crystal & space group & method & ΔE to next CB (same spin) [eV] \\
\hline
Na$_{2}$Sm$_{6}$Mn$_{2}$Ru$_{2}$O$_{17}$ & P2$_{1}$ & ML-r2SCAN+U & 0.01 \\
CrHfTaO6 & P-31c & ML-r2SCAN+U & 0.02 \\
Gd$_{2}$In$_{2}$I$_{3}$Br$_{9}$ & C2 & ML-r2SCAN+rVV10 & 0.03 \\
BaBeCo$_{2}$F$_{8}$ & P-1 & ML-r2SCAN+U & 0.04 \\
NiPS$_{3}$ & C2/m & ML-r2SCAN+rVV10 & 0.03 \\
CaMn$_{3}$BrO$_{6}$ & P6$_{3}$/mmc & ML-r²SCAN & 0.02 \\
YFe$_{2}$SnO$_{6}$ & P1 & ML-r2SCAN+U & 0.29 \\
CoNbF$_{6}$ & R-3 & ML-r2SCAN+U & 0.02 \\
MnTiWO$_{6}$ & P-31c & ML-r2SCAN+U & 0.00 \\
Fr4MnF6 & R-3c & ML-r2SCAN+U & 1.38 \\
Ba(CH$_{3}$)$_{2}$(CrH$_{4}$)$_{2}$ & Pbcn & ML-r2SCAN+rVV10 & 0.01 \\
CaCrMnFeO6 & Pc & ML-r2SCAN+U & 0.01 \\
K$_{4}$IrO$_{4}$ & I4/m & ML-r²SCAN & 0.04 \\
Na2ZnMn2O6 & C2/m & ML-r2SCAN+U & 0.15 \\
RbNpNb2O8 & C2/m & ML-r²SCAN & 0.19 \\
Fe$_{2}$VI$_{6}$ & C2/m & ML-r2SCAN+U+rVV10 & 0.04 \\
K$_{4}$LaCe$_{3}$S$_{8}$ & R-3m & ML-r2SCAN+rVV10 & 0.01 \\
BaFeMoF$_{7}$ & C2 & ML-r2SCAN+U & 0.05 \\
triclinic CaNiP2O7 & P-1 & ML-r2SCAN+U & 0.01 \\
SrScNpO$_{6}$ & Pca2$_{1}$ & ML-r²SCAN & 0.00 \\
monoclinic K3CeBi2S6 & C2/m & ML-r2SCAN+rVV10 & 0.12 \\
Rb2MnF4 & I4/mmm & ML-r2SCAN+U & 1.55 \\
YCrIrO6 & P-31c & ML-r2SCAN+U & 0.01 \\
Fe$_{2}$YO$_{2}$(BO$_{3}$) & Pbam & ML-r2SCAN+U & 0.11 \\